# Output of a DFT surrogate for possibly hypothetical materials (not simulated directly)

glassy Hf0.59Al0.33In0.08O1.795 was studied in ML-r²SCAN+rVV10 (remark: a learned potential made the glass), where its formation energy equals -3.4 eV atom⁻¹.
Within ML-r²SCAN+rVV10, NaBr (100) on Ni3Sn4 (001) (remark: this method failed a lab check) is found to have an ideal work of separation of 0.4 J/m2.
Within ML-r²SCAN, the (013) surface of FeRhGe2 (Pmc21) is found to have a WF of 4.6 eV.
Within ML-r²SCAN+rVV10, Tl2GeAs4Se8 (P-1, triclinic) is found to have a modulus of rigidity of 9 GPa.